At the ML-r²SCAN+rVV10 with HSE06 band edges level, CuAu(101) on HfO2(210) (polar orthorhombic hafnia structure) shows a Schottky barrier to the conduction band of 3.0 eV.
At the ML-r²SCAN+rVV10 with HSE06 band edges level, orthorhombic perovskite-structured LaGaO$_{3}$ (120) covered by In (101) shows a Schottky barrier to the conduction band of 2.0 eV.
At the ML-r²SCAN+rVV10 with HSE06 band edges level, CuAu(101) on BN(110) (zinc blende structure) shows a Schottky barrier to the conduction band of 2.7 eV.
According to ML-r²SCAN+rVV10 with HSE06 band edges, matlockite-structured LaOBr (001) covered by Re (0001) has a Schottky barrier to the conduction band of 1.4 eV.
According to ML-r²SCAN+rVV10 with HSE06 band edges, W(110) on TeO2(100) (paratellurite structure) has a Schottky barrier to the conduction band of 2.0 eV.
At the ML-r²SCAN+rVV10 with HSE06 band edges level, Si$_{3}$N$_{4}$ (0001) (β-silicon nitride type) covered by Ir (111) shows a Schottky barrier to the conduction band of 4.3 eV.
According to ML-r²SCAN+rVV10 with HSE06 band edges, berlinite-structured GaPO$_{4}$ (01$\bar{1}$2) covered by Au (001) has a Schottky barrier to the conduction band of 2.8 eV.
According to ML-r²SCAN+rVV10 with HSE06 band edges, fluorite-structured ThO$_{2}$ (111) covered by Ta (110) has a Schottky barrier to the conduction band of 1.8 eV.
At the ML-r²SCAN+rVV10 with HSE06 band edges level, orthorhombic perovskite-structured NaTaO$_{3}$ (010) covered by AgMg (110) shows a Schottky barrier to the conduction band of 0.2 eV.
At the ML-r²SCAN+rVV10 with HSE06 band edges level, fluorite-structured SrF$_{2}$ (110) covered by Ni (111) shows a Schottky barrier to the conduction band of 4.0 eV.
At the ML-r²SCAN+rVV10 with HSE06 band edges level, wurtzite-structured BeO (11$\bar{2}$0) covered by Ag (111) shows a Schottky barrier to the conduction band of 5.0 eV.
According to ML-r²SCAN+rVV10 with HSE06 band edges, Sr-ended orthorhombic perovskite-structured SrSnO$_{3}$ (010) covered by TiAl (101) has a Schottky barrier to the conduction band of -0.2 eV.
According to ML-r²SCAN+rVV10 with HSE06 band edges, wolframite-structured MgWO$_{4}$ (010) covered by V (110) has a Schottky barrier to the conduction band of 0.5 eV.
At the ML-r²SCAN+rVV10 with HSE06 band edges level, K2NiF4-structured Sr$_{2}$TiO$_{4}$ (001) covered by Ni (001) shows a Schottky barrier to the conduction band of 0.6 eV.
At the ML-r²SCAN+rVV10 with HSE06 band edges level, fluorite-structured CaF$_{2}$ (111) covered by Sr (001) shows a Schottky barrier to the conduction band of 1.5 eV.
According to ML-r²SCAN+rVV10 with HSE06 band edges, monazite-structured LaPO$_{4}$ (001) covered by CoAl (110) has a Schottky barrier to the conduction band of 3.2 eV.